Machine-learning estimates, not calculations

Compound  Method  Remark  Ideal work of separation (W<sub>sep</sub>) [J m-2]
Fd-3m Bi2Ru2O7(100) on I4/mmm TiGa3(001)  surrogate r2SCAN+rVV10  -  2.57
Pnma SrGd2O4(001) on I23 Bi12GeO20(100)  surrogate r2SCAN+rVV10  -  1.26
Pnma Co2Si(101) on P6/mmm ZrB2(11-20)  surrogate r2SCAN+rVV10  -  4.99
film of Bi<sub>2</sub>MoO<sub>6</sub>(100) on Sr<sub>2</sub>TiO<sub>4</sub>(001)  surrogate r2SCAN+rVV10  -  0.89
film of YAg(100) on LaMg<sub>3</sub>(100)  surrogate r2SCAN+rVV10  -  2.25
film of Y<sub>4</sub>C<sub>5</sub>(010) on hexagonal Co(0001)  surrogate r2SCAN+rVV10  -  3.21
film of Ag<sub>2</sub>BaSnS<sub>4</sub>(001) on t-HfO<sub>2</sub>(001)  surrogate r2SCAN+rVV10  -  0.61
film of Au(100) on AlN(10-10)  surrogate r2SCAN+rVV10  this method failed a lab check: work of separation  1.86
film of MgCl<sub>2</sub>(0001) on cubic CdSe(100)  surrogate r2SCAN+rVV10  -  0.19
Pmn21 Ag3PS4(010) on I41/a CaZnF4(112)  surrogate r2SCAN+rVV10  -  0.57
film of LaMg(100) on Cu<sub>6</sub>Sn<sub>5</sub>(110)  surrogate r2SCAN+rVV10  -  2.35
I4/mmm ZrAl3(101) on F-43m GaAs(110)  surrogate r2SCAN+rVV10  this method failed a lab check: work of separation  1.77